Wherever a method is named below, the value is a machine-learned estimate of what it would give, not a calculation or measurement. Some random noise has been added.

Going by ML-predicted r2SCAN+rVV10, the interfacial work of separation (both surfaces relaxed, impurity retained by the one that binds it more strongly) for Bi(0001) in contact with HfO2(110) (polar orthorhombic hafnia structure) across an interface containing 2.7 atoms/nm² of B (remark: this method failed a lab check: a work of adhesion's change between two substrates) should be about 0.55 J/m².
In the ML-predicted r2SCAN+rVV10 description of the La(111)/TaC(110) (rock salt structure) interface after the addition of B at 7.1 atoms per nm² (remark: this method has passed no lab check, and failed one on pairs that react), the relaxed separation energy per unit area is 3.33 J/m2.
In the ML-predicted r2SCAN+rVV10 description of the Al3Sc(111)/HfSi(210) (FeB structure) interface after the addition of Zr at 0.88 monolayer coverage (remark: this method has passed no lab check, and failed one on pairs that react), the work of separation after relaxation is 3.0 J/m2.
Evaluating the impurity-modified work of separation for the Cd(0001)/B-ended Ta2B(001) (CuAl2 structure) stack with a sheet density of 7.0e14 Zr atoms per cm² between the layers (remark: not checked against measurements) with ML-predicted r2SCAN gives 2.0 J/m².
If you need the relaxed adhesion energy (work per area to split the interface, minimized over which surface keeps the impurity) for an interface holding H at an areal density of 4.9 nm^-2 between Al3Sc(111) and C49-type TiSi2(111) (remark: this method has passed no lab check, and failed one on pairs that react), ML-predicted r2SCAN+rVV10 gives 1.6 J/m².
The separation energy per unit area (after relaxation, impurity kept on the side that minimizes the energy) for the Ag(111)/Mo-ended A15-type Mo3Si(001) junction incorporating O at a coverage of 0.15 ML (remark: not checked against measurements), according to ML-predicted r2SCAN, is 1.2 J/m2.
Estimated relaxed film-substrate work of separation for a layer of CuZn(110) on a substrate of WSi2(001) (molybdenum disilicide structure) with B at a dose of 9.7e14 cm^-2 sandwiched between them (remark: this method has passed no lab check, and failed one on pairs that react) (ML-predicted r2SCAN+rVV10): about 2.52 J/m².
Our ML-predicted r2SCAN estimate of the relaxed adhesion energy (work per area to split the interface, minimized over which surface keeps the impurity) for Ru(0001) deposited over an amount of H equivalent to 0.20 ML on TaB(111) (CrB structure) (remark: not checked against measurements) is about 4.1 J/m2.
For the film-substrate work of separation (including relaxation, with the impurity remaining on the surface where it is more stable) for In(101) in contact with caesium chloride-type RuSi(110) across an interface containing B at 1.09 monolayer coverage (remark: not checked against measurements), the ML-predicted r2SCAN value is 1.03 J/m².
ML-predicted r2SCAN+rVV10 | the Ag(111)/TaN-ended ε-Fe2N-type Ta2N(11-21) interface after the addition of B at 0.47 monolayer coverage (remark: this method has passed no lab check, and failed one on pairs that react) | separation energy per unit area (after relaxation, impurity kept on the side that minimizes the energy) | 2.9 J/m²
The table lists the ML-predicted r2SCAN relaxed adhesion energy (work per area to split the interface, minimized over which surface keeps the impurity) for the Os(0001)/B-ended NbB2(0001) (aluminium diboride structure) stack with S at 1/3 monolayer coverage between the layers (remark: not checked against measurements) as about 0.0 J/m2.
ML-predicted r2SCAN | Cr(110) deposited over a sheet density of 2.5e14 N atoms per cm² on Y2O3(110) (bixbyite structure) (remark: not checked against measurements) | relaxed interfacial work of separation | 1.1 J/m²
ML-predicted r2SCAN predicts the relaxed separation work (lower of the values for leaving the impurity on the film or on the substrate) for the Co(0001)/A-type sesquioxide-type La2O3(0001) interface with 10.0 N atoms per square nanometre (remark: not checked against measurements) to be 0.62 J/m2.
Evaluating the work of separation after relaxation for W(110) on fluorite-type ThO2(111) with Cl at a coverage of 3/4 ML where the two meet (remark: this method failed a lab check: a work of adhesion's change between two substrates) with ML-predicted r2SCAN+rVV10 gives 0.4 J/m².
Going by ML-predicted r2SCAN, the interfacial work of separation for a film of TiAl(101) on CrB-type TaB(111) with N at a dose of 1.2e15 cm^-2 at the interface (remark: not checked against measurements) should be 2.2 J/m2.
If you need the relaxed work of separation (impurity left on the energetically preferred surface) for the Pt(111)/corundum-type Al2O3(11-20) junction incorporating Cl at 8.4 atoms per nm² (remark: this method failed a lab check: a work of adhesion's change between two substrates), ML-predicted r2SCAN+rVV10 gives 0.5 J/m2.
The relaxed film-substrate work of separation for the Ca(111)/C-ended WC(0001) (tungsten carbide structure) junction incorporating 13.7 N atoms per square nanometre (remark: not checked against measurements), according to ML-predicted r2SCAN, is 3.8 J/m2.
We consider Cd(0001) deposited over an amount of B equivalent to 0.85 ML on B-ended CuAl2-type Ta2B(001) (remark: this method has passed no lab check, and failed one on pairs that react), for which the ML-predicted r2SCAN+rVV10 relaxed work of adhesion is about 1.6 J/m2.
